These calculated values have been blurred a little, so none is exact

Formula, System, Method, Transition level for -2/-3 relative to the VBM [eV]
monoclinic HfO2, In_Hf-V_O pair, approximate HSE06, 5.91